These calculated values have been blurred a little, so none is exact.

For aluminum substituted for germanium or silicon at the interface of Si₀.₇₅Ge₀.₂₅ grown on Si(001) (1.69 × 10¹⁴ atoms per square centimeter) (remark: the alloy is an ordered stand-in), the interfacial segregation energy relative to bulk Si₀.₇₅Ge₀.₂₅ expected from approximate HSE06 hybrid DFT is about 0.13 eV.
The value we adopt for the approximate HSE06 hybrid DFT E_bind (isolated defects minus complex) for neutral defects of the complex formed by a Li atom occupying a Mg lattice site and a Sc atom occupying a Mg lattice site in MgO (magnesia) is about 6.27 eV.
The short answer is that the approximate HSE06 hybrid DFT E_bind (isolated defects minus complex) for neutral defects for the complex formed by a B atom occupying a Si lattice site and an O antisite on the N site in sinoite (disilicon dinitride oxide) is about 5.21 eV.
Checked the approximate HSE06 + spin-orbit coupling dopant segregation energy referenced to the bulk for wide model 7 of the a-Ti₀.₅₀Si₀.₅₀/Si interface with S_Si in plane 4 (site 8, 4 Si in the first shell) and got about -1.11 eV.
Modelling Immm Nb3B4(001) on P21 HfZrO4(001) [ferroelectric hafnia (100)] (remark: this method failed a lab check: a barrier's change between two metals on one substrate) with approximate r²SCAN+rVV10 with HSE06 band edges, one finds that the φBp is 4.0 eV.
The approximate r²SCAN+rVV10 with HSE06 band edges value of the φBp for cubic Pt (100) deposited on tetragonal SrMoO₄ (001) (remark: this method failed a lab check: a barrier's change between two metals on one substrate) is 3.9 eV.
Going by approximate r2SCAN meta-GGA, the grain boundary segregation free energy for antimony in iridium at 750 K should be about -1.11 eV.
Entry for Tl (0001) on a Li₂O (111) substrate: approximate r²SCAN+rVV10 with HSE06 band edges φBn = about 4.9 eV.
The hole barrier from GaS into MoTeS for the 2D heterostructure MoTeS/GaS (remark: this method failed a lab check: barrier for holes), according to approximate r²SCAN+rVV10 with HSE06 band edges, is -0.56 eV.
Based on approximate r2SCAN meta-GGA, the E_bind (isolated defects minus complex) for F_O• + Si_Hf′′ ⇌ (F_O–Si_Hf)′ for F on O's site next to Si on Hf's site in HfO2 (Pca21) is estimated at about 0.87 eV.
This section concerns antimony substituted for germanium or silicon at the interface of Si₀.₅Ge₀.₅ grown on Si(111) (1.95 × 10¹⁴ atoms per square centimeter) (remark: the alloy is an ordered stand-in), whose interfacial segregation energy relative to bulk Si₀.₅Ge₀.₅ in approximate r2SCAN meta-GGA is about -0.08 eV.
Approximate HSE06 hybrid DFT puts the dopant segregation energy (interface minus Si bulk) for gallium substituted for germanium or silicon at the interface of Si₀.₅Ge₀.₅ grown on Si(001) (1.69 × 10¹⁴ atoms per square centimeter) (remark: the alloy is an ordered stand-in) at about -0.30 eV.
The relative energy when substituting for Si in the first Si atomic layer (main interface site = 0) obtained with approximate HSE06 hybrid DFT for Pb in place of Ge or Si at the interface of Si0.5Ge0.5 on Si(001) (1.69×10¹⁴ per cm²) (remark: the alloy is an ordered stand-in) is about 0.06 eV.
The short answer is that the approximate HSE06 hybrid DFT ε(0/2-) − Ev for the complex formed by a C atom occupying an O lattice site and a C atom occupying a Si lattice site in quartz (silicon dioxide) (P3₂21) (remark: C_O–C_Si(-2) has rearranged away from the named sites) is 6.1 eV.
